Machine-learning estimates for known or invented materials (not simulated directly).

Ba2SnTe2F2 (P-4m2) by ML-r²SCAN+rVV10 → in-plane (ab) hole effective mass 0.73 m_0